Co1 O4 Rh1 Tl1 in Pnma, diffusion of interstitial oxygen, path: the easiest | ML-r²SCAN on a learned potential's paths | migration barrier: 0.94 eV